# Approximate values from a learned model for known or invented materials (not first-principles results)

Calculations on the ZnSiN₂ (010)/ScAlN₂ (010) [wurtzite (10-10)] heterojunction, fit 2 with ML-r2SCAN+rVV10 with HSE06 band edges yield a valence offset (film less substrate) of 0.03 eV.
Calculations on 3C-SiC (110) contacted by IrGa with ML-r2SCAN with HSE06 band edges (remark: this method failed a lab check) yield an electron barrier of 0.72 eV.
With ML-r²SCAN, we obtain for trigonal As₄Ba₃P₂Zn₆(011̄2) in P3̄m1 an ionization energy of 3.46 eV.
Calculations on tetragonal INa in P4/nmm with ML-r2SCAN+D4 yield a static permittivity of 6.06.